Surrogate-model predictions

[estimated HSE06] HfO2 (Pca21), Hf monovacancy immediately neighbouring a single Y atom replacing Hf: binding energy of the -5 complex = -0.44 eV
[surrogate HSE06] 3C-SiC, Co_i defect adjacent to a single Cl atom replacing C: equilibrium binding energy at the conduction band's bottom = 0.27 eV